Surrogate-model predictions

γ′-Cu3Al(001) on orthorhombic ScSi(001); ML-predicted r²SCAN+rVV10; work of separation: 2.4 J/m²
P63/mmc Ta2GaC(0001) on Fm-3m SnF3(111); ML-predicted r²SCAN+rVV10 (remark: this method failed a lab check: work of separation); work of separation: 1.6 J/m²
fcc Ni(100) on hexagonal Ti(10-10); ML-predicted r²SCAN+rVV10; work of separation: 5.6 J/m²
orthorhombic CrB(021) on hexagonal Pt2Ge(11-21); ML-predicted r²SCAN+rVV10; work of separation: 4.1 J/m²
orthorhombic MgGeN2(010) on cubic Cu3TaS4(110); ML-predicted r²SCAN+rVV10; work of separation: 0.8 J/m²
rhombohedral RbLuO2(0001) on TiO2(110) [P4_2/mnm]; ML-predicted r²SCAN+rVV10; work of separation: 0.6 J/m²
rhombohedral NaErS2(10-14) on rhombohedral Sr2NBr(10-11); ML-predicted r²SCAN+rVV10; work of separation: 0.6 J/m²
Pm-3m KHgF3(110) on Pm-3m LaAlO3(110); ML-predicted r²SCAN+rVV10; work of separation: 1.9 J/m²
hexagonal Tc(10-10) on cubic LaNi2(100); ML-predicted r²SCAN+rVV10; work of separation: 3.5 J/m²
Cr(110) on BN(0001) (layered boron nitride structure); ML-predicted r²SCAN+rVV10 (remark: this method failed its lab check); work of separation: 1.3 J/m²
P-62m Pd2Ge(11-21) on P-62m Pd2Si(11-21); ML-predicted r²SCAN+rVV10; work of separation: 3.1 J/m²
hexagonal Tb(0001) on SiC(100) [F-43m]; ML-predicted r²SCAN+rVV10 (remark: this method failed a lab check: work of separation); work of separation: 5.1 J/m²